Predictions of a model fitted to DFT.

rhombohedral MoB2-type MoB2(10−14)–Pt(001) interface | ML-r²SCAN+rVV10 (remark: this method failed a lab check) | work of separation: 4.45 J/m²
La-terminated X1 oxyorthosilicate-type La2SiO5(010)–Au(111) interface | ML-r²SCAN+rVV10 (remark: this method failed a lab check) | work of separation: 0.71 J/m²